# Estimates from a network trained on simulations (not calculations)

ML-r2SCAN+rVV10 run on RuAl(110)/zircon-type ZrSiO₄(100) (remark: this method failed a lab check) finished: equilibrium contact angle = 127 °
ML-r2SCAN+rVV10 run on Ni(111) on NiGe(011) (MnP structure) (remark: this method failed a lab check) finished: equilibrium contact angle = 78 °
ML-r2SCAN+rVV10 run on Pt(001) on Mo2N(001) (anti-anatase structure) (remark: this method failed a lab check) finished: equilibrium contact angle = 44 °
ML-r2SCAN+rVV10 run on Ti(0001)/Ti-terminated 211 MAX-type Ti₂SnC(0001) (remark: this method failed a lab check) finished: equilibrium contact angle = 33 °
ML-r2SCAN+rVV10 run on Y(0001)/ZrO₂(001) (baddeleyite type) (remark: this method failed a lab check) finished: equilibrium contact angle = 21 °
ML-r2SCAN+rVV10 run on Pb(111)/orthorhombic perovskite-type CaTiO₃(100) (remark: this method failed a lab check) finished: equilibrium contact angle = 89 °
ML-r2SCAN+rVV10 run on Au(001)/Zr-terminated orthorhombic perovskite-type CaZrO₃(010) (remark: this method failed a lab check) finished: equilibrium contact angle = 104 °
ML-r2SCAN+rVV10 run on Mo(110)/B-type pentoxide-type Ta₂O₅(110) (remark: this method failed a lab check) finished: equilibrium contact angle = 120 °
ML-r2SCAN+rVV10 run on Cu(001) on SrSnO3(001) (orthorhombic perovskite structure) (remark: this method failed a lab check) finished: equilibrium contact angle = 102 °
ML-r2SCAN+rVV10 run on Ti(0001)/MnP-type NiGe(210) (remark: this method failed a lab check) finished: equilibrium contact angle = 55 °
ML-r2SCAN+rVV10 run on K(110) on Ti-ended CaTiO3(010) (orthorhombic perovskite structure) (remark: this method failed a lab check) finished: equilibrium contact angle = 0 °
ML-r2SCAN+rVV10 run on Pb(001)/TaN(110) (rock salt type) (remark: this method failed a lab check) finished: equilibrium contact angle = 0 °
ML-r2SCAN+rVV10 run on Co(0001)/B-terminated aluminium diboride-type NbB₂(0001) (remark: this method failed a lab check) finished: equilibrium contact angle = 47 °
ML-r2SCAN+rVV10 run on Be(0001) on IrO2(110) (rutile structure) (remark: this method failed a lab check) finished: equilibrium contact angle = 30 °
ML-r2SCAN+rVV10 run on Pb(111)/sinoite-type Si₂N₂O(010) (remark: this method failed a lab check) finished: equilibrium contact angle = 26 °
ML-r2SCAN+rVV10 run on Pt(001)/TiSi-terminated Mn5Si3-type Ti₅Si₃(0001) (remark: this method failed a lab check) finished: equilibrium contact angle = 2 °
ML-r2SCAN+rVV10 run on CuPd(110)/fluorite-type NiSi₂(110) (remark: this method failed a lab check) finished: equilibrium contact angle = 40 °
ML-r2SCAN+rVV10 run on Cr(110)/rhenium trioxide-type ReO₃(110) (remark: this method failed a lab check) finished: equilibrium contact angle = 91 °
ML-r2SCAN+rVV10 run on NiAl(110)/Zr-terminated orthorhombic perovskite-type CaZrO₃(010) (remark: this method failed a lab check) finished: equilibrium contact angle = 109 °
ML-r2SCAN+rVV10 run on Mo(110) on HfN(001) (rock salt structure) (remark: this method failed a lab check) finished: equilibrium contact angle = 86 °
ML-r2SCAN+rVV10 run on Ag(001)/Ti-terminated Mn5Si3-type Ti₅Si₃(101̄1) (remark: this method failed a lab check) finished: equilibrium contact angle = 27 °
ML-r2SCAN+rVV10 run on Ni(111)/anti-anatase-type Mo₂N(101) (remark: this method failed a lab check) finished: equilibrium contact angle = 61 °
ML-r2SCAN+rVV10 run on CuAu(101)/lithium niobate-type LiNbO₃(112̄0) (remark: this method failed a lab check) finished: equilibrium contact angle = 116 °
ML-r2SCAN+rVV10 run on Cu(001)/delafossite-type PdCoO₂(011̄2) (remark: this method failed a lab check) finished: equilibrium contact angle = 84 °
ML-r2SCAN+rVV10 run on Pt(111) on LiYF4(112) (scheelite structure) (remark: this method failed a lab check) finished: equilibrium contact angle = 139 °
ML-r2SCAN+rVV10 run on Ta(110)/rutile-type ZnF₂(110) (remark: this method failed a lab check) finished: equilibrium contact angle = 121 °
ML-r2SCAN+rVV10 run on Ag(111) on RuO2(101) (rutile structure) (remark: this method failed a lab check) finished: equilibrium contact angle = 87 °
ML-r2SCAN+rVV10 run on Ca(001)/N-terminated TaN(101̄2) (tungsten carbide type) (remark: this method failed a lab check) finished: equilibrium contact angle = 0 °
ML-r2SCAN+rVV10 run on Ta(110)/B-terminated aluminium diboride-type ZrB₂(0001) (remark: this method failed a lab check) finished: equilibrium contact angle = 4 °
ML-r2SCAN+rVV10 run on Hf(0001)/N-terminated ε-Fe2N-type Ta₂N(112̄1) (remark: this method failed a lab check) finished: equilibrium contact angle = 23 °
ML-r2SCAN+rVV10 run on Au(001)/M′-fergusonite-type YTaO₄(1̄11) (remark: this method failed a lab check) finished: equilibrium contact angle = 123 °
ML-r2SCAN+rVV10 run on Ru(0001)/MoSi-terminated A15-type Mo₃Si(001) (remark: this method failed a lab check) finished: equilibrium contact angle = 65 °